# Learned estimates of DFT results for known or invented materials (not simulated directly)

When FeRhIr₃ (space group P1̄, no. 2) is calculated with ML-r²SCAN, the 33 component of the elastic stiffness tensor in Voigt notation is 514 GPa. When Nb₃W₂Mo₂ (space group R3̄m, no. 166) is calculated with ML-r²SCAN, the 33 component of the elastic stiffness tensor in Voigt notation is 373 GPa. When Mg₄Bi₆O₁₃ (space group Amm2, no. 38) is calculated with ML-r²SCAN, the 33 component of the elastic stiffness tensor in Voigt notation is 121 GPa. When Ag₃TaTe₃Se (space group Pmn2₁, no. 31) is calculated with ML-r²SCAN+rVV10 and r²SCAN, the 33 component of the elastic stiffness tensor in Voigt notation is 44 GPa. When SrAlSiN₃ (space group P2₁, no. 4) is calculated with ML-r²SCAN, the 33 component of the elastic stiffness tensor in Voigt notation is 299 GPa. When Tl2O(SeO4) (space group C2/m) is calculated with ML-r²SCAN, the 33 component of the elastic stiffness tensor in Voigt notation is 50 GPa. When AlRuMg₂ (space group P4/mmm, no. 123) is calculated with ML-r²SCAN, the 33 component of the elastic stiffness tensor in Voigt notation is 114 GPa. When S₁₆H₈O₈Th (space group C2/c, no. 15) is calculated with ML-r²SCAN+rVV10, the 33 component of the elastic stiffness tensor in Voigt notation is 28 GPa. When HfZr₄Ta₄Al₁₀Au (space group Pm, no. 6) is calculated with ML-r²SCAN, the 33 component of the elastic stiffness tensor in Voigt notation is 256 GPa. We ran ML-r²SCAN on Pt₂ZnMg₃ (space group Pmc2₁, no. 26) and found that its 33 component of the elastic stiffness tensor in Voigt notation is 152 GPa. When MoPd₉Cu₂ (space group P4/mmm, no. 123) is calculated with ML-r²SCAN, the 33 component of the elastic stiffness tensor in Voigt notation is 234 GPa. When Y15Ga3Sb16Te3 (space group I4/mmm) is calculated with ML-r²SCAN+rVV10, the 33 component of the elastic stiffness tensor in Voigt notation is 118 GPa. When Hf₄CCd₂N (space group P3̄m1, no. 164) is calculated with ML-r²SCAN, the 33 component of the elastic stiffness tensor in Voigt notation is 228 GPa. When CsErSiS4 (space group P212121) is calculated with ML-r²SCAN+rVV10, the 33 component of the elastic stiffness tensor in Voigt notation is 49 GPa. When Zr₃₆Sc₃In₉Ga₁₀Mo₂ (space group I4̄, no. 82) is calculated with ML-r²SCAN, the 33 component of the elastic stiffness tensor in Voigt notation is 178 GPa. When Ba₇Mg₈ScZn₃ (space group Cmm2, no. 35) is calculated with ML-r²SCAN, the 33 component of the elastic stiffness tensor in Voigt notation is 34 GPa. We ran ML-r²SCAN on Ti₂Co₂Y₂ScAl (space group P4̄m2, no. 115) and found that its 33 component of the elastic stiffness tensor in Voigt notation is 130 GPa. We ran ML-r²SCAN on Hf2PdZn (space group Amm2) and found that its 33 component of the elastic stiffness tensor in Voigt notation is 211 GPa. We ran ML-r²SCAN+rVV10 on La₂GeH₅C₉Cl₃ (space group R3̄m, no. 166) and found that its 33 component of the elastic stiffness tensor in Voigt notation is 40 GPa. When Sr₃Eu₉Sb₆P₂ (space group P1̄, no. 2) is calculated with ML-r²SCAN+rVV10, the 33 component of the elastic stiffness tensor in Voigt notation is 64 GPa. When KGd(SO₄)₂·H₂O (space group P2₁/c, no. 14) is calculated with ML-r²SCAN, the 33 component of the elastic stiffness tensor in Voigt notation is 75 GPa. We ran ML-r²SCAN on Ba₇Cl₂F₁₂ (space group P6̄, no. 174) and found that its 33 component of the elastic stiffness tensor in Voigt notation is 93 GPa. When AsP₂ (space group P2₁, no. 4) is calculated with ML-r²SCAN+rVV10 and r²SCAN, the 33 component of the elastic stiffness tensor in Voigt notation is 43 GPa. We ran ML-r²SCAN on FeZrO₄ (space group P1̄, no. 2) and found that its 33 component of the elastic stiffness tensor in Voigt notation is 259 GPa. When Co₃Au₂Ge₂ (space group Immm, no. 71) is calculated with ML-r²SCAN, the 33 component of the elastic stiffness tensor in Voigt notation is 203 GPa. We ran ML-r²SCAN on BiTiNbO6 (space group P-31c) and found that its 33 component of the elastic stiffness tensor in Voigt notation is 177 GPa. We ran ML-r²SCAN on Ta₃GaC₂ (space group P6₃/mmc, no. 194) and found that its 33 component of the elastic stiffness tensor in Voigt notation is 407 GPa. When Sc₂Co₂GaBi (space group I4̄2d, no. 122) is calculated with ML-r²SCAN, the 33 component of the elastic stiffness tensor in Voigt notation is 170 GPa. We ran ML-r²SCAN+rVV10 on Ba₉Sr₃Ca₄Pd₈ (space group Cccm, no. 66) and found that its 33 component of the elastic stiffness tensor in Voigt notation is 31 GPa. We ran ML-r²SCAN on Li₂AlC (space group R3m, no. 160) and found that its 33 component of the elastic stiffness tensor in Voigt notation is 118 GPa. When Y2Nb3V5P5C5 (space group C2/m) is calculated with ML-r²SCAN, the 33 component of the elastic stiffness tensor in Voigt notation is 329 GPa. When LaAu2InAl (space group P4/nmm) is calculated with ML-r²SCAN, the 33 component of the elastic stiffness tensor in Voigt notation is 127 GPa.